Estimates, from a fitted model

Table. ML-estimated mean atomic volume [Å³].
Lu2Hg3S6 (P3m1, No. 156) = 24.1
Li2ZnTe2 = 24.4
Tl2Sb2P7HO24 = 13.87
Tb3Mn3Tl2Ge = 22.1
K2CaMo2O8 = 16.90
HoH10N2F5O = 8.45
Si6Ag7F31 = 13.17
Ge2PrSn2 = 24.0
NbH6Os6ClO3 = 10.85
AlCrF6 = 11.48
Pd0.99Ir0.01 = 14.87
NiH6C2S2O6 = 10.52
HfSiK = 26.7
C8H4F4I2Cr (P-1, No. 2) = 15.73
AgCoO3 = 10.78
K4Be0.3Cd0.7P2 (R-3m, No. 166) = 34.5
K2Li2B10Se17 = 22.6
TlB3H2S = 14.13
BH4LiO5Se = 9.77
Fe2.85Co0.15B = 9.94
KSnBiSe4 = 30.7
ZnO2Cl1.5Br0.5 = 19.92
GdSc2CrAs3P2 = 18.53
Zn2SnS4 (I-42m, No. 121) = 22.5